Learned estimates of DFT results for known or invented materials.

When amorphous 67.5HfO₂–29.8Al₂O₃–2.6La₂O₃ (mol%) is calculated with ML-r²SCAN+rVV10 (remark: a learned potential made the glass), the formation energy per atom (E_form) is -3.53 eV per atom.